At the ML-HSE06 hybrid DFT level, orthorhombic Bi4Se4S3 (Amm2) shows a predicted band gap of 1.1 eV.
According to ML-HSE06 hybrid DFT, Be5Fe3Cu2Si3O16 (P2221) has a predicted band gap of 3.0 eV.
At the ML model of an optimally tuned hybrid level, B2O3NH3 (R3) shows a predicted band gap of 9.2 eV.
At the ML-DD-r²SCANH level, hexagonal Cs2Ho2Tm2S7 (P6_3/mmc) (remark: 4f levels left out) shows a predicted band gap of 3.6 eV.
According to ML-HSE06 hybrid DFT, monoclinic Rb3In6Hg3Bi5Te21 (P2_1) has a predicted band gap of 1.4 eV.
According to ML-HSE06 hybrid DFT, tetragonal C22H40N6NiO2 (I-4) has a predicted band gap of 4.2 eV.
According to ML-HSE06 hybrid DFT, monoclinic Ba2Bi2S5 (C2/m) has a predicted band gap of 1.8 eV.
According to ML-HSE06 hybrid DFT, orthorhombic BaZn8As2P4 (Immm) has a predicted band gap of 0.7 eV.
At the ML-HSE06 hybrid DFT level, orthorhombic SrBeO2 (Cmce) shows a predicted band gap of 5.8 eV.
According to ML-G0W0 with spin-orbit coupling, tetragonal lutetium oxycarbonate (P422) has a predicted band gap of 7.3 eV.
According to ML-HSE06 hybrid DFT, CsC4O3N2H4I (P-1) has a predicted band gap of 3.9 eV.
According to ML-HSE06 hybrid DFT, Rb3K4O2I3 (Immm) has a predicted band gap of 2.2 eV.
At the ML-HSE06 hybrid DFT level, Cu2CdB2O6 (P21/c) shows a predicted band gap of 3.9 eV.
At the ML-HSE06 hybrid DFT level, CaSm4SrNi2O12 (P-1) (remark: 4f levels left out) shows a predicted band gap of 2.7 eV.
According to ML-HSE06 hybrid DFT, orthorhombic Ca2MgTe3 (Pnma) has a predicted band gap of 2.4 eV.
According to ML-HSE06 hybrid DFT, cubic Rb2BiPaO6 (Fm-3m) has a predicted band gap of 2.9 eV.
According to ML-HSE06 hybrid DFT, rhombohedral Cs3K5(SH)4I4 (R3m) has a predicted band gap of 4.5 eV.
At the ML-HSE06 hybrid DFT level, monoclinic Ba6Si2NH (P2_1/c) shows a predicted band gap of 0.8 eV.
At the ML-HSE06 hybrid DFT level, tetragonal GdOI (P4/nmm) shows a predicted band gap of 4.4 eV.
According to ML-HSE06 hybrid DFT, triclinic Cs8Rb8Pb15RhCl48 (P-1) has a predicted band gap of 2.0 eV.
According to ML-HSE06 hybrid DFT, tetragonal CaCoIrZn2 (I-4m2) has a predicted band gap of 0.0 eV.
According to ML-HSE06 hybrid DFT, Ag2SnSe3 (P4mm) has a predicted band gap of 0.1 eV.
At the ML-HSE06 hybrid DFT level, C12H10Cl3NO3S (P21/m) shows a predicted band gap of 4.5 eV.
According to ML-HSE06 hybrid DFT, triclinic C26H36N4O6 (P-1) has a predicted band gap of 4.1 eV.